# Properties predicted by machine learning for materials that may not exist (not first-principles results)

[ML-r2SCAN+rVV10] melt-quenched amorphous Te₇₄Sb₂₂Se₄ (remark: a learned potential made the glass): Young's modulus (Y) = 20.5 GPa
[ML-r2SCAN+rVV10] amorphous Ge8Sn6Ag86 (remark: a learned potential made the glass): Young's modulus (Y) = 56 GPa
[ML-r2SCAN+rVV10] Te₀.₇₄Ge₀.₁₅As₀.₁₁ glass (remark: a learned potential made the glass): Young's modulus (Y) = 19.3 GPa
[ML-r2SCAN+rVV10] Hf₀.₈₆Ba₀.₁₄Ox glass (remark: a learned potential made the glass): Young's modulus (Y) = 121 GPa
[ML-r2SCAN+rVV10] amorphous Ta47W38Sb15 oxide (remark: a learned potential made the glass): Young's modulus (Y) = 59 GPa
[ML-r2SCAN+rVV10] amorphous Te70Zn30 oxide (remark: a learned potential made the glass): Young's modulus (Y) = 47.3 GPa
[ML-r2SCAN+rVV10] amorphous Ge54Te33Se13 (remark: a learned potential made the glass): Young's modulus (Y) = 33.2 GPa
[ML-r2SCAN+rVV10] amorphous Si38Ge31B31 oxide (remark: a learned potential made the glass): Young's modulus (Y) = 44.3 GPa